Surrogate-model predictions

Crystal  Method  Work of separation [J/m²]
SrS(100) (Fm-3m)/HfS2(0001) (P-3m1) stack  ML-predicted r²SCAN+rVV10  0.3